Surrogate-model predictions

Crystal  Space group  Case  Theory  Remark  Result
monoclinic HfO₂  -  nearest-neighbor Mo_Hf–F_O pair  surrogate HSE06  -  binding energy (positive if they attract) (F_O(+1) + Mo_Hf(-3) → F_O–Mo_Hf(-2)) 1.09 eV
4H-SiC  P63mc  C on Si's site next to In on Si's site  ML-estimated HSE06  shallow levels aren't counted  transition level above valence band (0/-1) 0.67 eV
theta-Al₂O₃  -  nearest-neighbor Sc_Al–Cu_Al pair  ML-estimated HSE06  -  binding energy (positive if they attract) (between neutral defects) 0.16 eV